Predictions of a model fitted to DFT for materials that may not exist (not simulated directly)

With ML-r2SCAN+rVV10 shifted to the HSE06 gap, we obtain for Cu2H5Hg2N5O8S2 (P-1) an estimated E_onset − E_g of 0.157 eV.
Calculations on orthorhombic CsSrAsO4 (Pnma) with ML-r2SCAN shifted to the HSE06 gap yield an estimated E_onset − E_g of 0.541 eV.
With ML-r2SCAN shifted to the HSE06 gap, we obtain for trigonal BaBe2(AsO4)2 (P-3m1) an estimated E_onset − E_g of 0.694 eV.
With ML-r2SCAN+U shifted to the HSE06 gap, we obtain for triclinic IFeP3O9 (P1) an estimated E_onset − E_g of 0.147 eV.
With ML-r2SCAN+rVV10 shifted to the HSE06 gap, we obtain for monoclinic CH3Cl3Mo (P21/c) an estimated E_onset − E_g of 0.057 eV.
Calculations on BeZn2Hg3Se6 (P-1) with ML-r2SCAN shifted to the HSE06 gap yield an estimated E_onset − E_g of 0.075 eV.
Calculations on Cs3RbAu2Sb2 (Pm) with ML-r2SCAN+rVV10 shifted to the HSE06 gap yield an estimated E_onset − E_g of 0.322 eV.
With ML-r2SCAN+rVV10 shifted to the HSE06 gap, we obtain for triclinic K4YMgSc5Te4S8 (P-1) an estimated E_onset − E_g of 0.702 eV.
With ML-r2SCAN shifted to the HSE06 gap, we obtain for tetragonal LiAcAsH (P4/nmm) an estimated E_onset − E_g of 0.426 eV.
With ML-r2SCAN+rVV10 shifted to the HSE06 gap, we obtain for orthorhombic Tl2PbPaCl8 (Pmmm) an estimated E_onset − E_g of 1.345 eV.
Calculations on monoclinic KNaBiCl6 (C2) with ML-r2SCAN+rVV10 shifted to the HSE06 gap yield an estimated E_onset − E_g of 0.122 eV.
With ML-r2SCAN shifted to the HSE06 gap, we obtain for monoclinic Zn3TeO6 (C2/c) an estimated E_onset − E_g of 0.629 eV.